1. interface of Al0.375In0.625P with Al0.5625Ga0.4375As0.1875P0.8125, coherently strained to (001)-oriented GaAs: ML-HSE06 with spin–orbit coupling (remark: this method failed a lab check) VBM of the first layer relative to the second layer -0.1 eV
2. Al0.4375Ga0.5625As/In0.4375Al0.5625As0.25P0.75 on Al0.4375Ga0.5625P(001): ML-HSE06 with spin–orbit coupling (remark: this method failed a lab check) VBM of the first layer relative to the second layer 0.4 eV
3. interface of Ge0.40625Si0.59375 with Ga0.875In0.125As, coherently strained to (001)-oriented Si0.75Ge0.25: ML-HSE06 with spin–orbit coupling (remark: this method failed a lab check) VBM of the first layer relative to the second layer -0.1 eV
4. interface of GaAs with Al0.5625Ga0.4375As, coherently strained to (001)-oriented InP: ML-HSE06 with spin–orbit coupling (remark: this method failed a lab check) VBM of the first layer relative to the second layer 0.3 eV
5. interface of Mg0.9375Hg0.0625S with GaP0.6875As0.3125, coherently strained to (110)-oriented GaAs: ML-HSE06 with spin–orbit coupling (remark: this method failed a lab check) VBM of the first layer relative to the second layer -2.1 eV
6. interface of InP0.625As0.375 with AlSb, coherently strained to (001)-oriented Al0.0625Ga0.9375Sb: ML-HSE06 with spin–orbit coupling (remark: this method failed a lab check) VBM of the first layer relative to the second layer -0.3 eV
7. interface of Al0.4375In0.5625As with In0.5625Al0.4375As0.75Sb0.25, coherently strained to (001)-oriented GaAs: ML-HSE06 with spin–orbit coupling (remark: this method failed a lab check) VBM of the first layer relative to the second layer -0.4 eV
8. interface of Ga0.625In0.375As with In0.3125Al0.1875Ga0.5As, coherently strained to (110)-oriented GaAs: ML-HSE06 with spin–orbit coupling (remark: this method failed a lab check) VBM of the first layer relative to the second layer 0.1 eV
9. interface of Ga0.125Al0.875Sb with GaSb, coherently strained to (110)-oriented InP: ML-HSE06 with spin–orbit coupling (remark: this method failed a lab check) VBM of the first layer relative to the second layer -0.4 eV
10. interface of Cd0.9375Zn0.0625Te with Al0.1875In0.8125As, coherently strained to (001)-oriented In0.375Ga0.625Sb: ML-HSE06 with spin–orbit coupling (remark: this method failed a lab check) VBM of the first layer relative to the second layer -0.1 eV
11. interface of Cd0.375Mg0.625Se0.0625Te0.9375 with CdTe, coherently strained to (001)-oriented CdTe: ML-HSE06 with spin–orbit coupling (remark: this method failed a lab check) VBM of the first layer relative to the second layer -0.4 eV
12. interface of Ga0.125Al0.875As with ZnSe0.625S0.375, coherently strained to (110)-oriented Ge: ML-HSE06 with spin–orbit coupling (remark: this method failed a lab check) VBM of the first layer relative to the second layer 0.7 eV
13. interface of In0.0625Al0.25Ga0.6875N with Ga0.75Al0.25N, coherently strained to (10−10)-oriented GaN: ML-HSE06 with spin–orbit coupling (remark: this method failed a lab check) VBM of the first layer relative to the second layer 0.0 eV
14. interface of In0.375Ga0.625P0.5Sb0.5 with In0.25Ga0.75As0.4375Sb0.5625, coherently strained to (001)-oriented InP: ML-HSE06 with spin–orbit coupling (remark: this method failed a lab check) VBM of the first layer relative to the second layer -0.2 eV
15. interface of In0.125Al0.875As0.25Sb0.75 with Zn0.1875Cd0.8125Se0.9375Te0.0625, coherently strained to (001)-oriented GaSb: ML-HSE06 with spin–orbit coupling (remark: this method failed a lab check) VBM of the first layer relative to the second layer 0.9 eV
16. Al/Hg0.3125Zn0.6875S0.375Se0.625 on Si0.25Ge0.75(001): ML-HSE06 with spin–orbit coupling (remark: this method failed a lab check) VBM of the first layer relative to the second layer 0.3 eV